Predictions of a model fitted to DFT for possibly hypothetical materials (not calculations):

Formula, Symmetry, Theory, Volume-normalised absorption cross-section of a small spherical particle in water over 400–700 nm [μm²/μm³]
Pd6MnIn, "P4/mmm, no. 123", ML-r2SCAN meta-GGA, 15